Values estimated by a neural network for known or invented materials

Sr₆YRh(BO₃)₆ (R-3, rhombohedral) was studied in ML-HSE06 hybrid DFT, where its estimated band gap equals 4.27 eV. Within ML-HSE06 hybrid DFT, In7Cu2O7 (I4/mmm) is found to have an estimated band gap of 0.00 eV. Within ML-HSE06 hybrid DFT, K₂VGaAg₂O₆ (Imma, orthorhombic) is found to have an estimated band gap of 2.86 eV. magnesium hafnium oxide (Mg₂HfO₄) (Cmmm, orthorhombic) was studied in ML-HSE06 hybrid DFT, where its estimated band gap equals 5.65 eV. Mn₂CoPO₄ (P3₂21, trigonal) was studied in ML-HSE06 hybrid DFT, where its estimated band gap equals 3.00 eV. Within ML-HSE06 hybrid DFT, InVSe (Pnma) is found to have an estimated band gap of 0.00 eV. Within ML-HSE06 hybrid DFT, K₆C₃F₂ (P2₁/c, monoclinic) is found to have an estimated band gap of 2.23 eV. Within ML-HSE06 hybrid DFT, Ac₂TeS₂ (P2₁/m, monoclinic) is found to have an estimated band gap of 2.14 eV.